Estimates, from a fitted model

For each compound: ML-estimated conduction-band effective mass [m_e]; ML-estimated melting point [kelvin]
TeSbN: 0.18 860
Cd<sub>3</sub>N<sub>2</sub> (cadmium nitride): 0.048 1200
CaC<sub>6</sub>O<sub>10</sub>: 5.5 620
SrBi<sub>2</sub>Te<sub>4</sub>: 0.14 1100
Cs₃K₃NdI₃Br₆: 0.9 900
Gd<sub>1.7</sub>Cd<sub>1.15</sub>Sn<sub>0.1275</sub>Te<sub>0.0225</sub>O<sub>4</sub>: 0.46 1900
LuRuI3Br3: 3.8 780
Cd<sub>2</sub>SnSe<sub>4</sub>: 0.15 1100
Cd<sub>1.45</sub>In<sub>1.1</sub>S<sub>0.09</sub>Mo<sub>0.36</sub>O<sub>4</sub>: 0.59 1500
SnHgTeS: 0.18 800
Sc<sub>2</sub>Se<sub>3</sub> (scandium sesquiselenide): 0.52 1800
NaLaCu2S4: 0.9 1200